WHf3C3 [Cmcm, #63] by ML-DFT (r2SCAN) → RMS Fermi velocity 4.58 ×10⁵ m/s